These calculated values have been blurred a little, so none is exact.

If approximate DFT-r2SCAN is used for Ga in place of Ge or Si at the interface of Si0.5Ge0.5 on Si(110) (1.19×10¹⁴ per cm²) (remark: the alloy is an ordered stand-in), the resulting relative energy (Si site in the 2nd atomic layer of Si0.5Ge0.5 vs. main interface site) is 0.05 eV.
Density functional theory with approximate PBE0 puts the ε(+/0) − E_v for N on O's site next to Nb on Sn's site in rutile SnO2 (P42/mnm) at about 2.08 eV.
If approximate r2SCAN+rVV10 with HSE06 band edges is used for a c-BN (100)/AgYTe2 (001) heterostructure, the resulting E_v(BN) - E_v(AgYTe2) is -2.52 eV.
The table lists the approximate DFT-r2SCAN metastable ε(0/−) − E_v for a complex of a Zr monovacancy and the H interstitial in zircon (ZrSiO4) (remark: the host may rearrange around v_Zr–H_i(0)) as about 0.43 eV.
Approximate DFT-r2SCAN puts the binding energy E_b ((C_O-Hf_Si) (q = -1) from C_O (q = -1) + Hf_Si (q = 0), energy released on pairing) for C on O's site next to Hf on Si's site in α-quartz SiO2 (P3221) (remark: C_O–Hf_Si(-1) has rearranged away from the named sites) at 0.55 eV.
Going by approximate DFT-HSE06, the partition energy in In0.5Al0.5As relative to InP for In0.5Al0.5As on InP(001) with F incorporated interstitially at the interface (1.43×10¹⁴ atoms/cm²) should be about -0.8 eV.
The segregation energy relative to the bulk obtained with approximate r2SCAN (VASP, unrelaxed) for P_Si at the a-Ti0.50Si0.50/Si contact (plane 5, site 1, 4 Si neighbours, sample 17) is -0.39 eV.
